Estimated by a model fitted to DFT

We ran ML-estimated r2SCAN+rVV10 on a film of P6/mmm MgB2(10-10) on P41212 TeO2(100) (remark: this method failed a lab check: work of separation) and found that its separation work is 1.88 J/m². We ran ML-estimated r2SCAN+rVV10 on Fm-3m Au(110) on Pnma LaInO3(001) (remark: this method failed a lab check: work of separation) and found that its separation work is 1.31 J/m². We ran ML-estimated r2SCAN+rVV10 on a film of Pbcn W2C(101) on Fm-3m TiC(100) and found that its separation work is 4.17 J/m². We ran ML-estimated r2SCAN+rVV10 on a film of C2/m Nb6C5(11-1) on Pm-3m TiTc(100) and found that its separation work is 5.13 J/m². When a film of Pm-3m VTc(100) on R-3m Ti5Al2C3(0001) is calculated with ML-estimated r2SCAN+rVV10, the separation work is 4.86 J/m². We ran ML-estimated r2SCAN+rVV10 on a film of Pbcn W2C(010) on P63/mmc WB2(0001) and found that its separation work is 5.95 J/m². We ran ML-estimated r2SCAN+rVV10 on a film of Tl(0001) on NiGe(111) (remark: this method has passed no lab check, and failed one on pairs that react) and found that its ideal work of separation (W_sep) is 1.19 J/m². When P-3m1 TiSe2(0001) on P63/mmc Tm(0001) is calculated with ML-estimated r2SCAN+rVV10, the separation work is 3.07 J/m². We ran ML-estimated r2SCAN+rVV10 on P63/mmc PtSn(10-10) on P63/mmc Dy(0001) and found that its separation work is 2.91 J/m². When a film of Ni(111) on InTaO4(−111) is calculated with ML-estimated r2SCAN+rVV10 (remark: this method failed a lab check: a work of adhesion's change between two substrates), the ideal work of separation (W_sep) is 1.53 J/m². We ran ML-estimated r2SCAN+rVV10 on a film of I-42d CuInS2(110) on Pa-3 SrN2O6(110) and found that its separation work is 0.34 J/m². We ran ML-estimated r2SCAN+rVV10 on a film of CoAl(110) on 4H-type SiC(11−20) (remark: this method failed its lab check) and found that its ideal work of separation (W_sep) is 3.06 J/m². When a film of I4/m CsAgO(100) on Fd-3m MgRh2O4(111) is calculated with ML-estimated r2SCAN+rVV10, the separation work is 1.25 J/m². When a film of Fm-3m K2Te(110) on F-43m AlP(110) is calculated with ML-estimated r2SCAN+rVV10, the separation work is 0.61 J/m². When a film of P63/mmc Nb2GaC(0001) on Cmcm SrSn(001) is calculated with ML-estimated r2SCAN+rVV10, the separation work is 2.06 J/m². When a film of C2/m CuAl(10-1) on Pnma Ca2Sn(001) is calculated with ML-estimated r2SCAN+rVV10 (remark: this method failed a lab check: work of separation), the separation work is 1.73 J/m². When Im-3m Li(110) on P42/mnm GeO2(100) is calculated with ML-estimated r2SCAN+rVV10 (remark: this method failed a lab check: work of separation), the separation work is 1.7 J/m². We ran ML-estimated r2SCAN+rVV10 on P63/mmc Er(10-11) on Pm-3m LaZn(110) and found that its separation work is 2.05 J/m². We ran ML-estimated r2SCAN+rVV10 on a film of I4/mmm Y2BiO2(101) on Cmcm Pd3S(001) and found that its separation work is 1.85 J/m². When a film of Pnnm Zr2Se(010) on I41/amd YVO4(100) is calculated with ML-estimated r2SCAN+rVV10 (remark: this method failed a lab check: work of separation), the separation work is 1.98 J/m². We ran ML-estimated r2SCAN+rVV10 on Cu(111) on BaO-ended BaSnO3(001) (cubic perovskite structure) (remark: this method failed a lab check: a work of adhesion's change between two substrates) and found that its ideal work of separation (W_sep) is 0.73 J/m². When a film of P213 CoSi(110) on Pnma BeAl2O4(010) is calculated with ML-estimated r2SCAN+rVV10 (remark: this method failed a lab check: work of separation), the separation work is 1.14 J/m². We ran ML-estimated r2SCAN+rVV10 on P4/mmm MnGa(001) on P63/mmc La(0001) and found that its separation work is 2.67 J/m². We ran ML-estimated r2SCAN+rVV10 on a film of R-3c LaCuO3(11-20) on I4/mmm VNi3(101) and found that its separation work is 4.97 J/m².